# Surrogate-model predictions (not first-principles results)

Calculations on Ba3(LuH4)3(LuO3) in Cmc21 with ML-r2SCAN yield a mean vibrational frequency of 613 cm^-1.
With ML-r2SCAN, we obtain for ThCr2Si2-type Ni2LaAs2 an unscreened Drude plasma frequency ħω_p of 4.40 eV.
Calculations on SrGd12Sn2MoO24 in P-1 with ML-r2SCAN yield a min(E_non-FM) − EFM of -3 meV per magnetic atom.
With ML-r2SCAN, we obtain for ScHfAs2 in R-3m a B of 112 GPa.
With ML-r2SCAN+SOC, we obtain for SnPtTe in No. 198 a r2SCAN gap with SOC of 0.12 eV.
Calculations on a neutral vacant O site (Va_{O}) in MoWGaO6 in No. 7 with ML-r2SCAN+U yield a change in net magnetic moment per vacancy of 0.282 μB.
With ML-r2SCAN, we obtain for Sc3AlN4 in P63mc a predicted aV (lowest direct gap) of 0.58 eV.
Calculations on a vacant Na site (Va_{Na}) in In3ScNa4S8 in No. 166 (at the defect's most favorable μ limit) with ML-r2SCAN with HSE06 band edges (remark: further charges may be stable) yield an energy of formation for net charge 0 with the electron chemical potential at the VBM of 1.33 eV.